These calculated values have been blurred a little, so none is exact

| Crystal | System | Theory | Barrier to migration along the (0 0 1) plane [eV] |
|---|---|---|---|
| 4H-SiC | Si-vacancy-assisted migration of Si-site B, q=-2, unpaired electrons: 3 | approximate DFT-HSE06 | 3.26 |